Surrogate-model predictions

* DyH2(110) on an YB2(10-10) substrate: ML-predicted r2SCAN+rVV10 work of interfacial separation 2.86 J/m^2
* LaH2(110) on an IrO2(100) substrate: ML-predicted r2SCAN+rVV10 work of interfacial separation 3.7 J/m^2
* ScTe(10-10) on a Ni2B(101) substrate: ML-predicted r2SCAN+rVV10 work of interfacial separation 1.64 J/m^2
* Sc(0001) bonded to orthorhombic perovskite-type YAlO3(001): ML-predicted r2SCAN+rVV10 (remark: this method failed a lab check: a work of adhesion's change between two substrates) work of separation (WoS) 2.52 J/m^2
* Bi(0001) on a CaCrO4(110) substrate: ML-predicted r2SCAN+rVV10 (remark: this method failed a lab check: work of separation) work of interfacial separation 0.31 J/m^2
* MnIr(110) on an Ir3Si(001) substrate: ML-predicted r2SCAN+rVV10 work of interfacial separation 5.85 J/m^2
* WN(0001) on a TaB2(10-11) substrate: ML-predicted r2SCAN+rVV10 work of interfacial separation 4.88 J/m^2
* Y(0001) bonded to TiSi2(010) (C49 type): ML-predicted r2SCAN+rVV10 (remark: this method has passed no lab check, and failed one on pairs that react) work of separation (WoS) 3.03 J/m^2
* F-43m BeS(110) on P42/mnm ZnF2(101): ML-predicted r2SCAN+rVV10 work of interfacial separation 1.49 J/m^2
* TmTl(100) on a Sr2Ge(001) substrate: ML-predicted r2SCAN+rVV10 (remark: this method failed a lab check: work of separation) work of interfacial separation 1.51 J/m^2
* Mo2N(101) on a TiRu(110) substrate: ML-predicted r2SCAN+rVV10 work of interfacial separation 4.66 J/m^2
* P63/mmc Zn(0001) on Cmcm InPO4(010): ML-predicted r2SCAN+rVV10 (remark: this method failed a lab check: work of separation) work of interfacial separation 0.7 J/m^2